Learned estimates of DFT results for known or invented materials:

[ML-r2SCAN] Ti3Fe electrode on a-HfO2 (remark: a learned potential made the glass): W_sep (unrelaxed) = 3.81 J/m^2
[ML-r2SCAN] crystalline Hf3Y electrode on a-Al2O3 (remark: a learned potential made the glass): W_sep (unrelaxed) = 4.24 J/m^2
[ML-r2SCAN] crystalline TiIrN2 on amorphous ZrO2 (remark: a learned potential made the glass): W_sep (unrelaxed) = 2.37 J/m^2
[ML-r2SCAN] crystalline HfYN2 on amorphous ZrO2 (remark: a learned potential made the glass): W_sep (unrelaxed) = 2.83 J/m^2
[ML-r2SCAN] AgZn on amorphous ZrO2 (remark: a learned potential made the glass): W_sep (unrelaxed) = 0.75 J/m^2
[ML-r2SCAN] Co3Sr electrode on a-SiO2 (remark: a learned potential made the glass): W_sep (unrelaxed) = 1.91 J/m^2
[ML-r2SCAN] crystalline PtTa electrode on a-Al2O3, with 4.5 O/nm² at the interface (remark: a learned potential made the glass): W_sep (unrelaxed) = 2.67 J/m^2
[ML-r2SCAN] crystalline HfTa on amorphous HfO2 with 7 O/nm² between them (remark: a learned potential made the glass): W_sep (unrelaxed) = 2.87 J/m^2
[ML-r2SCAN] LaTi on amorphous HfO2 with 2 O/nm² between them (remark: a learned potential made the glass): W_sep (unrelaxed) = 3.50 J/m^2
[ML-r2SCAN] crystalline Ir3Ta electrode on a-SiO2 (remark: a learned potential made the glass): W_sep (unrelaxed) = 1.63 J/m^2
[ML-r2SCAN] crystalline Ti3HfC4 electrode on a-Al2O3, with 2 O/nm² at the interface (remark: a learned potential made the glass): W_sep (unrelaxed) = 3.38 J/m^2
[ML-r2SCAN] V3Nb electrode on a-SiO2 (remark: a learned potential made the glass): W_sep (unrelaxed) = 2.51 J/m^2
[ML-r2SCAN] crystalline Tc3WC4 electrode on a-ZrO2 (remark: a learned potential made the glass): W_sep (unrelaxed) = 1.68 J/m^2
[ML-r2SCAN] largely disordered AuNb electrode on a-ZrO2 (remark: a learned potential made the glass): W_sep (unrelaxed) = 2.95 J/m^2
[ML-r2SCAN] largely disordered IrSc electrode on a-HfO2 (remark: a learned potential made the glass): W_sep (unrelaxed) = 4.41 J/m^2
[ML-r2SCAN] Mg3Al electrode on a-ZrO2 (remark: a learned potential made the glass): W_sep (unrelaxed) = 2.02 J/m^2